Estimates from a network trained on simulations for real and hypothetical materials

ML-r2SCAN+rVV10 with HSE06 band edges gives monolayer GaSe supported on Re(0001) (remark: this method failed a lab check) an electron barrier height of 0.74 eV.
ML-r2SCAN+rVV10 with HSE06 band edges predicts that monolayer PdSe$_{2}$ supported on Pb(100) (remark: this method failed a lab check) has an electron barrier height of 0.68 eV.
ML-r2SCAN+rVV10 with HSE06 band edges gives monolayer WS$_{2}$ supported on Ag(111) (remark: this method failed a lab check) an electron barrier height of 0.42 eV.
ML-r2SCAN+rVV10 with HSE06 band edges predicts that monolayer ZrS$_{3}$ supported on Pd(111) (remark: this method failed a lab check) has an electron barrier height of 0.43 eV.